# A fitted model's guesses for real and hypothetical materials

* amorphous Y2O3–ZrO2–HfO2–TiO2 (26.6 mol% Y2O3, 30.4 mol% ZrO2, 25.3 mol% HfO2, 17.7 mol% TiO2): ML-r²SCAN with HSE06's shift (remark: a learned potential made the glass; this method failed a lab check) estimated optical gap E_opt from Tauc extrapolation 4.55 eV
* amorphous Bi2O3–Nb2O5 (74 mol% Bi2O3, 26 mol% Nb2O5): ML-r²SCAN with HSE06's shift (remark: a learned potential made the glass; this method failed a lab check) estimated optical gap E_opt from Tauc extrapolation 3.43 eV
* amorphous TiO2–Ta2O5–Sc2O3–ZrO2 (74.7 mol% TiO2, 16.3 mol% Ta2O5, 4.2 mol% Sc2O3, 4.8 mol% ZrO2): ML-r²SCAN with HSE06's shift (remark: a learned potential made the glass; this method failed a lab check) estimated optical gap E_opt from Tauc extrapolation 4.17 eV
* amorphous Ge39Se39Te22: ML-r²SCAN with HSE06's shift (remark: a learned potential made the glass; this method failed a lab check) estimated optical gap E_opt from Tauc extrapolation 0.83 eV
* amorphous BaO–Al2O3–TiO2 (61.8 mol% BaO, 21.2 mol% Al2O3, 17 mol% TiO2): ML-r²SCAN with HSE06's shift (remark: a learned potential made the glass; this method failed a lab check) estimated optical gap E_opt from Tauc extrapolation 4.81 eV
* amorphous Si66Zr25B9 oxynitride with 18% N: ML-r²SCAN with HSE06's shift (remark: a learned potential made the glass; this method failed a lab check) estimated optical gap E_opt from Tauc extrapolation 4.55 eV
* amorphous ZrO2–WO3 (59 mol% ZrO2, 41 mol% WO3): ML-r²SCAN with HSE06's shift (remark: a learned potential made the glass; this method failed a lab check) estimated optical gap E_opt from Tauc extrapolation 4.19 eV
* amorphous Si0.75Al0.14Y0.11O1.41N0.31: ML-r²SCAN with HSE06's shift (remark: a learned potential made the glass; this method failed a lab check) estimated optical gap E_opt from Tauc extrapolation 5.58 eV
* amorphous Hf61La14Ti14Al11 oxide: ML-r²SCAN with HSE06's shift (remark: a learned potential made the glass; this method failed a lab check) estimated optical gap E_opt from Tauc extrapolation 4.45 eV
* amorphous P10Se82S8: ML-r²SCAN with HSE06's shift (remark: a learned potential made the glass; this method failed a lab check) estimated optical gap E_opt from Tauc extrapolation 1.51 eV
* amorphous In43S36As21: ML-r²SCAN with HSE06's shift (remark: a learned potential made the glass; this method failed a lab check) estimated optical gap E_opt from Tauc extrapolation 0.85 eV
* amorphous Nb59Te36In5: ML-r²SCAN with HSE06's shift (remark: a learned potential made the glass; this method failed a lab check) estimated optical gap E_opt from Tauc extrapolation 2.00 eV
* amorphous B2O3-BaO (molar ratio 88.7:11.3): ML-r²SCAN with HSE06's shift (remark: a learned potential made the glass; this method failed a lab check) estimated optical gap E_opt from Tauc extrapolation 7.49 eV
* amorphous Se66As19In15: ML-r²SCAN with HSE06's shift (remark: a learned potential made the glass; this method failed a lab check) estimated optical gap E_opt from Tauc extrapolation 1.47 eV
* amorphous Hf0.51Sn0.49O1.02N0.65: ML-r²SCAN with HSE06's shift (remark: a learned potential made the glass; this method failed a lab check) estimated optical gap E_opt from Tauc extrapolation 2.72 eV
* amorphous Al0.35Hf0.24Si0.24Zr0.17O1.11N0.48: ML-r²SCAN with HSE06's shift (remark: a learned potential made the glass; this method failed a lab check) estimated optical gap E_opt from Tauc extrapolation 4.01 eV
* amorphous La2O3–Al2O3–P2O5 (50 mol% La2O3, 27 mol% Al2O3, 23 mol% P2O5): ML-r²SCAN with HSE06's shift (remark: a learned potential made the glass; this method failed a lab check) estimated optical gap E_opt from Tauc extrapolation 6.08 eV
* amorphous Te86Zn14 oxide: ML-r²SCAN with HSE06's shift (remark: a learned potential made the glass; this method failed a lab check) estimated optical gap E_opt from Tauc extrapolation 3.62 eV
* amorphous Se62Ge24In14: ML-r²SCAN with HSE06's shift (remark: a learned potential made the glass; this method failed a lab check) estimated optical gap E_opt from Tauc extrapolation 1.44 eV
* amorphous Fe oxynitride with 59% N: ML-r²SCAN with HSE06's shift (remark: a learned potential made the glass; this method failed a lab check) estimated optical gap E_opt from Tauc extrapolation 2.75 eV
* amorphous Se57Sb24Ni19: ML-r²SCAN with HSE06's shift (remark: a learned potential made the glass; this method failed a lab check) estimated optical gap E_opt from Tauc extrapolation 1.41 eV
* amorphous Ta2O5–SiO2–ZrO2 (41.8 mol% Ta2O5, 46.8 mol% SiO2, 11.3 mol% ZrO2): ML-r²SCAN with HSE06's shift (remark: a learned potential made the glass; this method failed a lab check) estimated optical gap E_opt from Tauc extrapolation 4.94 eV
* amorphous Zr55La29Ti16 oxide: ML-r²SCAN with HSE06's shift (remark: a learned potential made the glass; this method failed a lab check) estimated optical gap E_opt from Tauc extrapolation 4.62 eV
* amorphous Nb38Hf31Al21Zn10 oxynitride with 49% N: ML-r²SCAN with HSE06's shift (remark: a learned potential made the glass; this method failed a lab check) estimated optical gap E_opt from Tauc extrapolation 3.08 eV
* amorphous Zr76Si24 oxide: ML-r²SCAN with HSE06's shift (remark: a learned potential made the glass; this method failed a lab check) estimated optical gap E_opt from Tauc extrapolation 5.27 eV
* amorphous Se92Si8: ML-r²SCAN with HSE06's shift (remark: a learned potential made the glass; this method failed a lab check) estimated optical gap E_opt from Tauc extrapolation 1.54 eV
* amorphous HfO2-doped ZrO2 (3 mol% HfO2): ML-r²SCAN with HSE06's shift (remark: a learned potential made the glass; this method failed a lab check) estimated optical gap E_opt from Tauc extrapolation 5.04 eV
* amorphous Ge35La35Zr30 oxide: ML-r²SCAN with HSE06's shift (remark: a learned potential made the glass; this method failed a lab check) estimated optical gap E_opt from Tauc extrapolation 5.30 eV
* amorphous Ta2O5-MgO (molar ratio 94.2:5.8): ML-r²SCAN with HSE06's shift (remark: a learned potential made the glass; this method failed a lab check) estimated optical gap E_opt from Tauc extrapolation 4.66 eV
* amorphous Si0.77Ca0.23O1.18N0.39: ML-r²SCAN with HSE06's shift (remark: a learned potential made the glass; this method failed a lab check) estimated optical gap E_opt from Tauc extrapolation 5.61 eV
* amorphous B0.67Al0.33O0.95N0.37: ML-r²SCAN with HSE06's shift (remark: a learned potential made the glass; this method failed a lab check) estimated optical gap E_opt from Tauc extrapolation 5.42 eV
* amorphous Ca0.84La0.16O0.15N0.62: ML-r²SCAN with HSE06's shift (remark: a learned potential made the glass; this method failed a lab check) estimated optical gap E_opt from Tauc extrapolation 2.39 eV